According to ML-r²SCAN+rVV10, a film of CuAl(11-2) on Ba3In2O6(001) (remark: this method failed a lab check) has a work of separation W_sep of 1.52 J/m².
According to ML-r²SCAN+rVV10, a film of Rh2S3(100) on GaGeTe(0001) (remark: this method failed a lab check) has a work of separation W_sep of 0.46 J/m².
According to ML-r²SCAN+rVV10, a film of As2O5(101) on RbCaF3(100) (remark: this method failed a lab check) has a work of separation W_sep of 0.76 J/m².
At the ML-r²SCAN+rVV10 level, a film of SrGa4(101) on BiSe2(10-1) (remark: this method failed a lab check) shows a work of separation W_sep of 1.64 J/m².
At the ML-r²SCAN+rVV10 level, a film of Cu2ZnGeSe4(101) on SrMg2Sb2(0001) (remark: this method failed a lab check) shows a work of separation W_sep of 0.80 J/m².
According to ML-r²SCAN+rVV10, a film of HfS2(0001) on ZnSiO3(100) (remark: this method failed a lab check) has a work of separation W_sep of 0.50 J/m².
According to ML-r²SCAN+rVV10, F-43m CdTe(110) on P63/mmc NiSb(10-11) (remark: this method failed a lab check) has a work of separation W_sep of 1.17 J/m².
According to ML-r²SCAN+rVV10, a film of In(110) on YP(100) (remark: this method failed a lab check) has a work of separation W_sep of 0.91 J/m².
At the ML-r²SCAN+rVV10 level, a film of LaN(100) on NaCl(100) (remark: this method failed a lab check) shows a work of separation W_sep of 0.41 J/m².
At the ML-r²SCAN+rVV10 level, a film of K2Se(111) on hexagonal MoS2(0001) (remark: this method failed a lab check) shows a work of separation W_sep of 0.26 J/m².
According to ML-r²SCAN+rVV10, a film of Bi2MoO6(120) on InP(110) (remark: this method failed a lab check) has a work of separation W_sep of 0.64 J/m².
At the ML-r²SCAN+rVV10 level, a film of CoPt(101) on CoSi2(111) (remark: this method failed a lab check) shows a work of separation W_sep of 3.81 J/m².
According to ML-r²SCAN+rVV10, a film of NaHF2(01-12) on LaCuO2(01-12) (remark: this method failed a lab check) has a work of separation W_sep of 0.61 J/m².
According to ML-r²SCAN+rVV10, Fm-3m CsH(100) on Fd-3m MgRh2O4(100) (remark: this method failed a lab check) has a work of separation W_sep of 1.69 J/m².
According to ML-r²SCAN+rVV10, a film of NiAs(10-11) on TaAs(101) (remark: this method failed a lab check) has a work of separation W_sep of 2.62 J/m².
At the ML-r²SCAN+rVV10 level, Fm-3m InTe(111) on P21/c MoO2(10-1), fit 2 (remark: this method failed a lab check) shows a work of separation W_sep of 0.69 J/m².